ML estimates for real and hypothetical materials (not simulated directly):

| crystal | space group | system | theory | remark | result |
|---|---|---|---|---|---|
| KScMo2O8 | Pbcn | - | ML-r²SCAN | - | hole mass 5.1 m_e |
| cubic Pd(110)/orthorhombic BaTiO3(010) contact | - | - | ML-r2SCAN+rVV10 with HSE06 band edges | this method failed a lab check | electron barrier 0.66 eV |
| I4/mmm In(101) on R3m InSe(0001) | - | - | ML-r2SCAN+rVV10 with HSE06 band edges | this method failed a lab check | electron barrier -0.29 eV |
| TiN(001)/rock salt-structured TiC(110) | - | - | ML-r2SCAN+rVV10 | this method failed a lab check | work of separation 3.07 J/m² |
| Ba2ScMoO6 | P4_2/mnm | - | ML-r2SCAN+U | - | formation energy -3.14 eV/atom |
| MgSe2 | Pa-3 | P(Se) defect, defect formation energy minimized over growth conditions | ML-r2SCAN with HSE06 band edges | further charges may be stable | formation energy with Fermi level in mid gap 1.90 eV |
| glassy Si0.64Y0.31Ca0.05OxNy (N/(N+O) = 0.5) | - | - | ML-r2SCAN+rVV10 | a learned potential made the glass | density 3.69 g/cm³ |
| amorphous Hf0.9P0.1O2.05 on InSb | - | - | ML-r2SCAN with hybrid band edges | a learned potential made the glass; this method failed a lab check | electron barrier 3.44 eV |
| Li3CaAg3Br6F2 | R-3m | - | ML-r2SCAN+rVV10 | - | bulk modulus 37.0 GPa |
| InP0.75As0.25/In0.4375Ga0.5625As0.6875Sb0.3125 interface, coherently strained to (001)-oriented GaAs | - | - | ML-HSE06 with spin–orbit coupling | this method failed a lab check | electron barrier from the first layer into the second 0.06 eV |
| C5H7Bi3OS | P-1 | - | ML-r2SCAN+rVV10 | - | hole mass 1.37 m_e |
| Be2PH | I-42d | - | ML-r²SCAN | - | bulk modulus 82 GPa |